ML estimates for possibly hypothetical materials (not calculations)

formula	symmetry	case	theory	result
Rb3W2Cl9	P63/mmc	(10-11) surface	ML-r2SCAN+U+rVV10	filled surface states above valence top 0.280 eV
NaBS2O8	P2/c	-	ML-r2SCAN shifted to the HSE06 gap	refractive index at 589 nm (along c) 1.55
tetragonal BiCrLiMoO8	I-4, No. 82	-	ML-DFT-r2SCAN	r2SCAN gap without the coupling 2.16 eV
triclinic AgCuGaInS4	P-1, No. 2	-	ML-r2SCAN shifted to the HSE06 gap	refractive index at 589 nm 2.75